ML estimates for materials that may not exist (not calculations):

Crystal  Symmetry  Functional  Remark  Result
Pnma PtGe(011) on P63/mmc SrIn2P2(0001)  -  ML-r²SCAN+rVV10  this method failed a lab check  W$_{sep}$ 1.89 J/m²
Fr4KRbSb2  P-1  ML-r²SCAN+rVV10  -  shear modulus of elasticity 5.2 GPa
amorphous Al40Te26Bi24Nb10 oxide  -  ML-r2SCAN  a learned potential made the glass  zero-frequency dielectric constant 16.3
Imm2 SrSi6N8(100) on I4122 CdAs2(110)  -  ML-r²SCAN+rVV10 with HSE06 band edges  -  ΔE$_v$ (SrSi$_6$N$_8$ relative to CdAs$_2$) -1.77 eV
C$_{13}$H$_9$ClO$_2$  P$\bar{1}$, #2  ML-r²SCAN+rVV10  -  predicted bandgap 2.67 eV
Ni3PtSi4  Pm  ML-r2SCAN  -  predicted bandgap 0.00 eV
marcasite-type NaO$_2$  -  ML-r2SCAN  -  formation enthalpy -0.85 eV atom⁻¹
amorphous Ta70Ga26La4 oxide  -  ML-r²SCAN+rVV10  a learned potential made the glass  density 6.95 g/cm^3